Machine-learning estimates, not calculations

* P42/n Hf3Ge(110) on Im-3m Nb(110): ML-predicted r2SCAN+rVV10 work of separation 4.22 J/m²
* Os(10-11) on an YB2(10-11) substrate: ML-predicted r2SCAN+rVV10 work of separation 4.14 J/m²
* Pr2O2Te(101) on a ScVO4(100) substrate: ML-predicted r2SCAN+rVV10 work of separation 0.77 J/m²
* YbHg(110) on a Ti(10-11) substrate: ML-predicted r2SCAN+rVV10 work of separation 2.59 J/m²
* Fm-3m NiSi2(111) on Fm-3m BaO(100): ML-predicted r2SCAN+rVV10 (remark: this method failed a lab check: work of separation) work of separation 1.06 J/m²
* I-42d ZnSnP2(100) on I41/a BaMoO4(001): ML-predicted r2SCAN+rVV10 work of separation 0.42 J/m²
* NbC(100) on a TaP(103) substrate: ML-predicted r2SCAN+rVV10 work of separation 1.68 J/m²
* P-62m Pt2Ge(10-10) on P4/mcc TaTe4(100): ML-predicted r2SCAN+rVV10 work of separation 1.22 J/m²
* Fm-3m Al(111) on Pbam Ca2SnO4(010): ML-predicted r2SCAN+rVV10 (remark: this method failed a lab check: work of separation) work of separation 2.17 J/m²
* Al(111) on a Na(100) substrate: ML-predicted r2SCAN+rVV10 work of separation 0.81 J/m²
* In4Sn3O12(01-1) on a ZrS2(0001) substrate: ML-predicted r2SCAN+rVV10 work of separation 0.61 J/m²
* Pca21 ZrO2(210) on Pnma Ca2SiO4(010): ML-predicted r2SCAN+rVV10 work of separation 1.98 J/m²
* PtGe(101) on a TaAs2(20-1) substrate: ML-predicted r2SCAN+rVV10 work of separation 1.96 J/m²
* P-62m Pd2Si(11-21) on I41/amd SrCu2O2(100): ML-predicted r2SCAN+rVV10 (remark: this method failed a lab check: work of separation) work of separation 1.62 J/m²
* SiC(110) [F-43m] on a cubic C(111) substrate: ML-predicted r2SCAN+rVV10 work of separation 5.92 J/m²
* VN(100) on a TiIr3(100) substrate: ML-predicted r2SCAN+rVV10 work of separation 3.19 J/m²
* V-terminated V3Si(111) (A15 type)–Ni(001) interface: ML-predicted r2SCAN+rVV10 (remark: this method has passed no lab check, and failed one on pairs that react) work of separation 4.77 J/m²
* I4/mmm In(110) on Im-3m Fe(100): ML-predicted r2SCAN+rVV10 work of separation 2.69 J/m²
* Ta(111) on a CaMg2Bi2(0001) substrate: ML-predicted r2SCAN+rVV10 (remark: this method failed a lab check: work of separation) work of separation 2.59 J/m²
* LiGa(111) on a TbHg(100) substrate: ML-predicted r2SCAN+rVV10 work of separation 1.79 J/m²
* Ni2B(101) (CuAl2 type)–Cr(110) interface: ML-predicted r2SCAN+rVV10 (remark: this method has passed no lab check, and failed one on pairs that react) work of separation 4.58 J/m²
* TiTe2(0001) on a WSi2(110) substrate: ML-predicted r2SCAN+rVV10 work of separation 1.05 J/m²
* HfSi(001) on an Ag3PS4(010) substrate: ML-predicted r2SCAN+rVV10 (remark: this method failed a lab check: work of separation) work of separation 1.29 J/m²
* Re(0001) on a Nb3S4(10-10) substrate: ML-predicted r2SCAN+rVV10 work of separation 2.22 J/m²
* LaPb3(100) on a RhSi(110) substrate: ML-predicted r2SCAN+rVV10 work of separation 2.07 J/m²
* WC(11-20) on a TaO2(100) substrate: ML-predicted r2SCAN+rVV10 work of separation 4.57 J/m²
* I4/mmm XeF2(101) on P4/nmm BiOBr(001): ML-predicted r2SCAN+rVV10 work of separation 0.19 J/m²
* Pr(0001) on an AlTi4N3(0001) substrate: ML-predicted r2SCAN+rVV10 work of separation 2.8 J/m²
* F-43m NiMnSb(110) on Cmcm ScGe(010): ML-predicted r2SCAN+rVV10 work of separation 2.09 J/m²
* Ti(10-10) on an As2Te3(001) substrate: ML-predicted r2SCAN+rVV10 (remark: this method failed a lab check: work of separation) work of separation 3.62 J/m²
* Hf2Ge(112) on a BaMg2Sb2(0001) substrate: ML-predicted r2SCAN+rVV10 (remark: this method failed a lab check: work of separation) work of separation 1.58 J/m²
* Nb5N6(10-12) on a Ta5Si3(110) substrate: ML-predicted r2SCAN+rVV10 work of separation 4.02 J/m²